Estimates, from a fitted model

Columns: ML-estimated melting point [kelvins]; ML-estimated Young modulus [GPa]
LuRhS2F2: 1500 115
HfAu: 2100 187
Cl3FeLi: 710 30.0
ClFGe: 400 22.6
Ta5Ge3: 2400 264
AlGaAg2Te4: 1100 47.5
NaBaF3: 1300 74
Sr5Sc6Se14: 1700 75
ZrSi3I16: 500 13.4
HGa(CN)4: 390 11.8
Au8Si: 1100 63
Tl5S3: 700 20.3
K3PrBr6: 910 18.0
NiB2: 1700 294
Ag6Ge3O9 (P21/c, #14): 1000 47.8
CoSn2F6 (P-1, #2): 720 37.5
Dy26Pd8Ga9: 1300 70
Lu3Co2: 1200 76
RbSrCl3: 1000 26.6
HfCdPt: 1800 130
KPr2In2F13: 1200 65
Mg2Ta: 1400 110
V3CuSe5O14: 930 62
EuB2Ru3: 2100 246